ML-r²SCAN with spin–orbit coupling gives Mn2SiF8 (space group C2/m) a linear-in-k valence-band spin-splitting parameter of 0.0000 eV Å.
ML-r²SCAN with spin–orbit coupling gives orthorhombic CsTaWO6 (space group Imma, No. 74) a linear-in-k valence-band spin-splitting parameter of 0.0000 eV Å.
ML-r²SCAN with spin–orbit coupling gives orthorhombic TlCdAlF6 (space group Imma, No. 74) a linear-in-k valence-band spin-splitting parameter of 0.0000 eV Å.
ML-r²SCAN with spin–orbit coupling predicts that orthorhombic Sr3O(OH)4 (space group Pnma, No. 62) has a linear-in-k valence-band spin-splitting parameter of 0.0000 eV Å.
ML-r²SCAN with spin–orbit coupling gives monoclinic SbON (space group C2/m, No. 12) a linear-in-k valence-band spin-splitting parameter of 0.0000 eV Å.
ML-r²SCAN with spin–orbit coupling predicts that CdAl2Se2S2 (space group P1) has a linear-in-k valence-band spin-splitting parameter of 0.1371 eV Å.
ML-r²SCAN with spin–orbit coupling gives tetragonal TiSF2 (space group P4/mmm, No. 123) a linear-in-k valence-band spin-splitting parameter of 0.0000 eV Å.
ML-r²SCAN with spin–orbit coupling gives Zn4TlBO7 (space group P63/mmc) a linear-in-k valence-band spin-splitting parameter of 0.0000 eV Å.
ML-r²SCAN with spin–orbit coupling predicts that triclinic C4H10N8O6 (space group P-1, No. 2) has a linear-in-k valence-band spin-splitting parameter of 0.0000 eV Å.
ML-r²SCAN with spin–orbit coupling predicts that monoclinic Rb2NaBP2 (space group C2/c, No. 15) has a linear-in-k valence-band spin-splitting parameter of 0.0000 eV Å.
ML-r²SCAN with spin–orbit coupling gives Sr4SnF10 (space group R-3m) a linear-in-k valence-band spin-splitting parameter of 0.0000 eV Å.
ML-r²SCAN with spin–orbit coupling predicts that orthorhombic Cs2Na2HfSe4 (space group C222, No. 21) has a linear-in-k valence-band spin-splitting parameter of 0.1089 eV Å.
ML-r²SCAN with spin–orbit coupling predicts that triclinic C20H22Cl2N2O2 (space group P-1, No. 2) has a linear-in-k valence-band spin-splitting parameter of 0.0000 eV Å.
ML-r²SCAN with spin–orbit coupling gives cubic GeS2 (space group I-43m, No. 217) a linear-in-k valence-band spin-splitting parameter of 0.0363 eV Å.
ML-r²SCAN with spin–orbit coupling predicts that triclinic C24H30N4O6P2 (space group P-1, No. 2) has a linear-in-k valence-band spin-splitting parameter of 0.0000 eV Å.
ML-r²SCAN with spin–orbit coupling predicts that monoclinic Tl2Ba4O6(GeO3) (space group Cm, No. 8) has a linear-in-k valence-band spin-splitting parameter of 0.1002 eV Å.